RbAgMoCl6 [No. 163] by ML-r2SCAN+rVV10 -> CB1–CB2 separation within the CBM spin channel 0.02 eV